Properties predicted by machine learning (not simulated directly):

Calculations on a neutral hydrogen monovacancy in C4H10N4O2 [P-1] (H-rich regime) with ML-r2SCAN yield a defect formation energy of 1.99 eV.
Calculations on Nb4Au [Fmmm] with ML-r2SCAN yield a bulk modulus of 180 GPa.
Calculations on Ca3In4CuSn3Au3 [Pnma] with ML-r2SCAN yield an estimated band gap of 0.00 eV.
Calculations on In on Be's site in Cu2BeSiSe4 [I-42m] with ML-r2SCAN with HSE06 band edges (remark: further charges may be stable) yield a transition level above valence band (0/-1) of 1.42 eV.
Calculations on SrSn2O3 [P4/nmm] with ML-r2SCAN (remark: without LO-TO splitting) yield a top optical phonon of 626 cm-1.
Calculations on ordered GdGa0.5Al0.5O3 [P21/c] with ML-HSE06 (remark: without LO-TO splitting) yield a top optical phonon of 709 cm-1.
With ML-HSE06 + SOC, we obtain for the junction between In0.5625Al0.4375As0.9375P0.0625 and In0.75Al0.25As0.9375P0.0625, (110) orientation, at the in-plane lattice constant of InAs0.3125P0.6875 (remark: this method failed a lab check) an electron barrier from the first layer into the second of -0.17 eV.
With ML-r2SCAN, we obtain for AgAlSi2As4 [I-4] an electronic permittivity by r2SCAN of 11.6.